# Estimates from a network trained on simulations (not simulated directly)

## BaCaMg [#107]
ML-r²SCAN results
resistivity times mean free path along best axis: 20.6 ×10⁻¹⁶ Ω m²

## Sr2PtCu3Sn4 [#115]
ML-r²SCAN results
resistivity times mean free path along best axis: 11.2 ×10⁻¹⁶ Ω m²

## Zr2Ni3Ag3Po2Ir2 [#1]
ML-r²SCAN results
resistivity times mean free path along best axis: 19.6 ×10⁻¹⁶ Ω m²

## CaAlSn3 [#63]
ML-r²SCAN results
resistivity times mean free path along best axis: 11.1 ×10⁻¹⁶ Ω m²